- Al4Si2N [I4/mmm]: ML-r2SCAN meta-GGA root-mean-square Fermi velocity 8.0 ×10⁵ m/s
- Cr4YTe5 [I4/mmm]: ML-r2SCAN+rVV10 root-mean-square Fermi velocity 4.16 ×10⁵ m/s
- Mg3Ni2Si3 [Cmcm]: ML-r2SCAN meta-GGA root-mean-square Fermi velocity 6.30 ×10⁵ m/s
- SrInGe3 [P-3m1]: ML-r2SCAN meta-GGA root-mean-square Fermi velocity 5.57 ×10⁵ m/s
- Ba2Sr9Hg8Sb4Rh4 [P4/mmm]: ML-r2SCAN meta-GGA root-mean-square Fermi velocity 4.13 ×10⁵ m/s
- CsSn3Se4 [I4/mmm]: ML-r2SCAN+rVV10 root-mean-square Fermi velocity 4.62 ×10⁵ m/s
- Ca3La4Si4Au4C5 [Immm]: ML-r2SCAN meta-GGA root-mean-square Fermi velocity 3.76 ×10⁵ m/s
- YbAlSi [I4_1md]: ML-r2SCAN meta-GGA root-mean-square Fermi velocity 2.50 ×10⁵ m/s
- Ba2Pd2AsAl [Ibam]: ML-r2SCAN+rVV10 root-mean-square Fermi velocity 4.50 ×10⁵ m/s
- V2ZnIr3I18 [P2_1]: ML-r2SCAN+rVV10 root-mean-square Fermi velocity 1.04 ×10⁵ m/s
- Lu3Pd4Sn2 [C2/m]: ML-r2SCAN meta-GGA root-mean-square Fermi velocity 5.08 ×10⁵ m/s
- TmTe12 [I-4m2]: ML-r2SCAN meta-GGA root-mean-square Fermi velocity 8.0 ×10⁵ m/s